These calculated values have been blurred a little, so none is exact.

The segregation energy (from the interior of Si0.5Ge0.5) for boron occupying Ge or Si lattice sites at the interface of Si₀.₅Ge₀.₅ on (001)-oriented silicon (1.69×10¹⁴ cm⁻²) (remark: the alloy is an ordered stand-in), according to approximate HSE, is about 0.06 eV.
The value we adopt for the approximate r²SCAN lowest energy found relative to the nearest pair (charge -3, 4.52 Å apart) of an yttrium–carbon defect pair (YZr–CO) in monoclinic zirconium(IV) oxide is about -0.3 eV.
The approximate PBE0 prediction for the transition level above valence band (-2/-3) of a vacancy–carbon defect pair (VO–CSi) in α-quartz silicon(IV) oxide (remark: some electrons of C_Si–v_O(-3) may be the host's own; C_Si–v_O(-3) may not be converged) is 8.7 eV.
At the approximate r²SCAN level, the shift of the band offsets (In0.5Ga0.5P less GaAs) for substitutional N on the As or P site at the In₀.₅Ga₀.₅P/GaAs(001) heterointerface (0.78×10¹⁴ cm⁻²) is -0.01 eV.
For a zinc–iron defect pair (ZnGa–FeGa) in monoclinic gallium sesquioxide, the transition level above valence band (+1/0) at the approximate r²SCAN level of theory is 0.84 eV.
With the approximate r2SCAN+rVV10 with HSE06 band edges functional, the conduction offset (film less substrate) for the tetragonal LaCuOS(001)/monoclinic La₂Si₂O₇(001) heterojunction works out to -1.52 eV.
Note that the approximate HSE metastable transition level below conduction band (+4/+3) for an oxygen–oxygen defect pair (Oᵢ–Oᵢ) in hafnium zirconate (No. 7, ordered alloy structure) (remark: the host may rearrange around O_i–O_i(+4); O_i–O_i(+4) may not be converged) is 4.47 eV.
The approximate HSE data give the migration barrier (within the (0 0 1) plane) for the chlorine–vacancy pair moving on the oxygen sublattice in beryllium monoxide (No. 186, wurtzite, q=+3) (remark: The guest and the vacancy have formal charges of one sign, so they may repel, and be kept together only by the definition) as about 2.7 eV.
Approximate r2SCAN+rVV10 with HSE06 band edges predicts the conduction offset (film less substrate) for F-43m InSb(110) on C2/c BiO2(11-1) to be about -0.18 eV.
Entry for C migration by the interstitial mechanism in BAs (F-43m, zinc-blende, charge -2): approximate HSE migration barrier (at least along [0 0 1]) = 1.4 eV.
According to approximate r²SCAN, the segregation energy (from the interior of GaAs) for Al₀.₂₅Ga₀.₇₅As on GaAs(001) with Cu incorporated interstitially at the interface (1.56×10¹⁴ cm⁻²) equals about -0.10 eV.
Q: What is the approximate r²SCAN segregation energy at the deepest site for Os in Cu at 550 K? A: -0.5 eV.
